ML estimates for materials that may not exist (not calculations):

* junction between AgNbO$_3$ and Ba$_{0.5}$Ca$_{0.5}$Zr$_{0.25}$Hf$_{0.75}$O$_3$, (001) orientation, at the in-plane lattice constant of Ba$_{0.5}$Pb$_{0.5}$SnO$_3$: an ML model of a dielectric-dependent hybrid+SOC (remark: this method failed a lab check) conduction band step from the first layer to the second layer 2.5 eV
* junction between PbTi$_{0.25}$Ge$_{0.75}$O$_3$ and K$_{0.5}$Ag$_{0.5}$TaO$_3$, (001) orientation, at the in-plane lattice constant of NdGaO$_3$: an ML model of a dielectric-dependent hybrid+SOC (remark: this method failed a lab check) conduction band step from the first layer to the second layer 0.1 eV